Compound  Theory  Remark  Effective work function [eV]
NbSi on amorphous HfSiO4 with 2 O/nm² between them  ML-r²SCAN  a learned potential made the glass; this method failed a lab check  4.6
MnSi/ZrO₂ interface  ML-r²SCAN  a learned potential made the glass; this method failed a lab check  4.1
crystalline MoRu on amorphous HfO2 with 7 O/nm² between them  ML-r²SCAN  a learned potential made the glass; this method failed a lab check  4.9
Nb3Sb on amorphous Al2O3  ML-r²SCAN  a learned potential made the glass; this method failed a lab check  4.1
TaPt/Al₂O₃ interface  ML-r²SCAN  a learned potential made the glass; this method failed a lab check  4.4
PtTa/HfSiO₄ interface, with 7 interfacial O atoms per nm²  ML-r²SCAN  a learned potential made the glass; this method failed a lab check  5.3
OsRe/ZrO₂ interface  ML-r²SCAN  a learned potential made the glass; this method failed a lab check  4.4
NiTa on amorphous Al2O3  ML-r²SCAN  a learned potential made the glass; this method failed a lab check  4.0
crystalline Mo3NbN4 on amorphous HfO2  ML-r²SCAN  a learned potential made the glass; this method failed a lab check  3.9
largely disordered Zn3Ca on amorphous HfSiO4 with 4.5 O/nm² between them  ML-r²SCAN  a learned potential made the glass; this method failed a lab check  4.0
largely disordered RuY/HfO₂ interface, with 2 interfacial O atoms per nm²  ML-r²SCAN  a learned potential made the glass; this method failed a lab check  3.5
TaW on amorphous Al2O3  ML-r²SCAN  a learned potential made the glass; this method failed a lab check  3.9